Surrogate-model predictions

Calculations on a pair made of a hafnium atom occupying an aluminum lattice site and vanadium at an interstitial site in alpha-aluminium oxide (space group No. 167) with ML-predicted DFT-HSE06 (remark: shallow levels aren't counted) yield a (-1/-2) level's depth below the conduction band minimum of 0.43 eV.